Estimated by a model fitted to DFT

## zircon-type hafnium silicate, diffusion of interstitial Mn, q = +1
surrogate r2SCAN results
migration barrier: 0.57 eV

## 3C-silicon carbide, diffusion of interstitial In, q = 0
ML-r2SCAN results
migration barrier: 1.95 eV

## Si (silicon), diffusion of interstitial W, q = 0
surrogate HSE06 results
migration barrier: 2.1 eV

## alpha-quartz silica, pair made of an Y-for-Si substitution and a Cu-for-Si substitution (YSi–CuSi)
ML-predicted HSE06 results
binding energy ((Cu<sub>Si</sub>–Y<sub>Si</sub>)<sup>•</sup> from Cu<sub>Si</sub><sup>×</sup> + Y<sub>Si</sub><sup>•</sup>, > 0 is attractive): 2.23 eV

## monoclinic HfO2 [P21/c], vacancy of O next to interstitial N
surrogate HSE06 results
binding energy (neutral defects, > 0 is attractive): 3.41 eV

## wurtzite AlN [P63mc], As on N's site next to Mn on Al's site
estimated HSE06 results
remark: shallow levels aren't counted
trap level E<sub>t</sub> − E<sub>v</sub> (-1/0): 3.01 eV

## alpha-calcium fluoride, pair made of a N interstitial and the F self-interstitial (N<sub>i</sub>–F<sub>i</sub>)
estimated HSE06 results
binding energy ((F<sub>i</sub>–N<sub>i</sub>)′ from F<sub>i</sub>′ + N<sub>i</sub><sup>×</sup>, > 0 is attractive): 0.15 eV

## Ge (germanium), pair made of a Cl interstitial and Bi on a lattice site (Cl<sub>i</sub>–Bi<sub>Ge</sub>)
estimated HSE06 results
remark: shallow levels aren't counted
trap depth E<sub>c</sub> − E<sub>t</sub> (+1/+2): 0.42 eV